Machine-learning estimates, not calculations

Formula	Space group	System	Theory	Result
alpha-quartz SiO2	P3221	Na_i-Na_i complex	estimated HSE06	binding energy when E_F lies at mid-gap -1.08 eV
zinc-blende CdTe	-	nearest-neighbour pair of S on the Te sublattice and substitutional Br on the Te site	ML-HSE06	charge-neutral pair binding energy 0.09 eV
β-Ga2O3	-	nearest-neighbor pair of an extra, interstitial Cl atom and Zr replacing a Ga atom	estimated HSE06	Fermi-level-dependent binding energy at the host's own trapped hole's level -0.18 eV
2H-WS2	P63/mmc	interstitial Mn paired with the Fe_i defect at nearest-neighbour distance	ML-predicted HSE06	binding energy (attraction positive) for Fe_i(+1) + Mn_i(+2) → Fe_i–Mn_i(+3) -0.51 eV